{"formula": "tetragonal YSi2(001)/L-Mg2NF(001)", "xc": "ML-r2SCAN+rVV10", "remark": "this method failed a lab check", "work of separation [J/m²]": 1.06}
{"formula": "TlSrErO4", "sg": "R3m", "xc": "ML-HSE06", "remark": "4f levels left out", "estimated band gap [eV]": 2.67}